{"compound": "SrLi2BeV4O13", "space_group": "P-1, triclinic", "method": "ML-r²SCAN + SOC", "energy separation of the spin-split valence bands [meV]": 0.00}
{"compound": "WS4", "space_group": "C2/c, monoclinic", "method": "ML-r²SCAN + SOC", "energy separation of the spin-split valence bands [meV]": 0.00}
{"compound": "KNaTiO3", "space_group": "C2/c, monoclinic", "method": "ML-r²SCAN + SOC", "energy separation of the spin-split valence bands [meV]": 0.00}
{"compound": "C17H13BrO2S", "space_group": "P-1, triclinic", "method": "ML-r²SCAN + SOC", "energy separation of the spin-split valence bands [meV]": 0.00}
{"compound": "FrH4Cl5", "space_group": "I41/a, tetragonal", "method": "ML-r²SCAN + SOC", "energy separation of the spin-split valence bands [meV]": 0.00}
{"compound": "(C6H18O2)Cl2", "space_group": "P-1", "method": "ML-r²SCAN + SOC", "energy separation of the spin-split valence bands [meV]": 0.00}
{"compound": "Rb2BaZn2O4", "space_group": "C2/m, monoclinic", "method": "ML-r²SCAN + SOC", "energy separation of the spin-split valence bands [meV]": 0.00}
{"compound": "CuC4BiH3I", "space_group": "P-1, triclinic", "method": "ML-r²SCAN + SOC", "energy separation of the spin-split valence bands [meV]": 0.00}
{"compound": "Cs3RuF7", "space_group": "P4/mbm, tetragonal", "method": "ML-r²SCAN + SOC", "energy separation of the spin-split valence bands [meV]": 0.00}
{"compound": "Ba3Li2S4", "space_group": "C2/m, monoclinic", "method": "ML-r²SCAN + SOC", "energy separation of the spin-split valence bands [meV]": 0.00}
{"compound": "BaHgSe2", "space_group": "Cmcm, orthorhombic", "method": "ML-r²SCAN + SOC", "energy separation of the spin-split valence bands [meV]": 0.00}
{"compound": "FrGaF4", "space_group": "I-4m2, tetragonal", "method": "ML-r²SCAN + SOC", "energy separation of the spin-split valence bands [meV]": 1.27}
{"compound": "Cs2Li2TiSe4", "space_group": "R-3m, rhombohedral", "method": "ML-r²SCAN + SOC", "energy separation of the spin-split valence bands [meV]": 0.00}
{"compound": "C2H8AsNO3", "space_group": "R3m", "method": "ML-r²SCAN + SOC", "energy separation of the spin-split valence bands [meV]": 0.20}
{"compound": "C7H5Cl2O2Tc", "space_group": "P21/m, monoclinic", "method": "ML-r²SCAN + SOC", "energy separation of the spin-split valence bands [meV]": 0.00}
{"compound": "BaBiAuTe3", "space_group": "P21/m, monoclinic", "method": "ML-r²SCAN + SOC", "energy separation of the spin-split valence bands [meV]": 0.00}